Values estimated by a neural network for materials that may not exist (not simulated directly).

We ran ML-r²SCAN+rVV10 with HSE06 band edges on a $\mathrm{F_{S}}$ center in MgBiSiS$_{4}$ (space group P4/nnc) (remark: further charges may be stable) and found that its E(-/0) - E$_{VBM}$ is 2.44 eV. We ran ML-HSE06 on a $\mathrm{V_{P}}$ center in Mn$_{2}$CaP$_{2}$ (space group P$\bar{3}$m1) (remark: further charges may be stable) and found that its E(-/0) - E$_{VBM}$ is 1.40 eV. We ran ML-HSE06 on S on Zn's site in Zn2TeSe (space group I-42d) (remark: further charges may be stable) and found that its E(-/0) - E$_{VBM}$ is 1.38 eV. We ran ML-DD-RSH-CAM on a $\mathrm{Mg_{In}}$ center in luzonite-type Ga$_{3}$InN$_{4}$ (remark: further charges may be stable) and found that its E(-/0) - E$_{VBM}$ is 0.39 eV. When F on S's site in Ag2InGaS4 (space group I-4) is calculated with ML-HSE06 (remark: further charges may be stable), the E(-/0) - E$_{VBM}$ is 1.60 eV. We ran ML-r²SCAN with HSE06 band edges on Cl on O's site in RbHf2(PO4)3 (space group P1) (remark: further charges may be stable) and found that its E(-/0) - E$_{VBM}$ is 4.47 eV. We ran ML-r²SCAN+rVV10 with HSE06 band edges on a $\mathrm{C_{O}}$ center in Y$_{2}$OTe$_{2}$ (space group C2/m) (remark: further charges may be stable) and found that its E(-/0) - E$_{VBM}$ is 0.42 eV. We ran ML-r²SCAN with HSE06 band edges on a $\mathrm{Br_{O}}$ center in WTaRbO$_{6}$ (space group Pnma) (remark: further charges may be stable) and found that its E(-/0) - E$_{VBM}$ is 4.05 eV. We ran ML-HSE06 on Au on Ga's site in InGaP2 (space group P-4m2) (remark: further charges may be stable) and found that its E(-/0) - E$_{VBM}$ is 0.48 eV. We ran ML-DD-RSH-CAM on a $\mathrm{N_{O}}$ center in dysprosium oxide (Dy$_{2}$O$_{3}$) (space group C2/m) (remark: further charges may be stable; 4f levels left out) and found that its E(-/0) - E$_{VBM}$ is 2.97 eV. When a $\mathrm{Br_{Se}}$ center in InAgP$_{2}$Se$_{6}$ (space group P$\bar{3}$1c) is calculated with ML-r²SCAN+rVV10 with HSE06 band edges (remark: further charges may be stable), the E(-/0) - E$_{VBM}$ is 0.95 eV. When a $\mathrm{Co_{Al}}$ center in Al$_{3}$CuP$_{2}$Se$_{2}$ (space group P$\bar{4}$m2) is calculated with ML-HSE06 (remark: further charges may be stable), the E(-/0) - E$_{VBM}$ is 0.32 eV. When a $\mathrm{Cd_{Ag}}$ center in Zn$_{3}$Ag$_{6}$Si$_{5}$Te$_{12}$ (space group R3) is calculated with ML-HSE06 (remark: further charges may be stable), the E(-/0) - E$_{VBM}$ is 1.38 eV. When a $\mathrm{As_{Te}}$ center in Cd$_{2}$HgTe$_{3}$ (space group Cmc2$_{1}$) is calculated with ML-r²SCAN+rVV10 with HSE06 band edges (remark: further charges may be stable), the E(-/0) - E$_{VBM}$ is 0.07 eV. We ran ML-HSE06 on a $\mathrm{F_{O}}$ center in lanthanum selenite (La$_{2}$(SeO$_{3}$)$_{3}$) (space group Pnma) (remark: further charges may be stable) and found that its E(-/0) - E$_{VBM}$ is 2.58 eV. We ran ML-HSE06 on a $\mathrm{Cr_{Zn}}$ center in zinc aluminate (ZnAl$_{2}$O$_{4}$) (space group Cmcm) (remark: further charges may be stable) and found that its E(-/0) - E$_{VBM}$ is 5.53 eV. We ran ML-HSE06 on a $\mathrm{Hg_{S}}$ center in Hg$_{3}$CdS$_{4}$ (space group P$\bar{4}$3m) (remark: further charges may be stable) and found that its E(-/0) - E$_{VBM}$ is 1.21 eV. When a $\mathrm{Zr_{Lu}}$ center in BiLuO$_{3}$ (space group Pnma) is calculated with ML-r²SCAN with HSE06 band edges (remark: further charges may be stable), the E(-/0) - E$_{VBM}$ is 3.08 eV. When a $\mathrm{V_{P}}$ center in CaBe$_{2}$P$_{2}$O$_{8}$ (space group P2$_{1}$/c) is calculated with ML-r²SCAN with HSE06 band edges (remark: further charges may be stable), the E(-/0) - E$_{VBM}$ is 3.18 eV. When a $\mathrm{As_{Se}}$ center in Cu$_{2}$BaGeSe$_{4}$ (space group P3$_{1}$21) is calculated with ML-r²SCAN+rVV10 with HSE06 band edges (remark: further charges may be stable), the E(-/0) - E$_{VBM}$ is 0.58 eV. We ran ML-r²SCAN with HSE06 band edges on a $\mathrm{Zr_{Lu}}$ center in Lu$_{2}$NaF$_{7}$ (space group R$\bar{3}$m) (remark: further charges may be stable) and found that its E(-/0) - E$_{VBM}$ is 8.32 eV. When a $\mathrm{La_{Zr}}$ center in TaZrInO$_{6}$ (space group P$\bar{3}$1c) is calculated with ML-r²SCAN with HSE06 band edges (remark: further charges may be stable), the E(-/0) - E$_{VBM}$ is 1.03 eV. We ran ML-HSE06 on a $\mathrm{Eu_{In}}$ center in indium arsenide (InAs) (space group P6$_{3}$mc) (remark: further charges may be stable) and found that its E(-/0) - E$_{VBM}$ is 0.32 eV. We ran ML-HSE06 on a $\mathrm{V_{S}}$ center in Zn$_{12}$Mg$_{4}$Se$_{15}$S (space group Cm) (remark: further charges may be stable) and found that its E(-/0) - E$_{VBM}$ is 2.70 eV.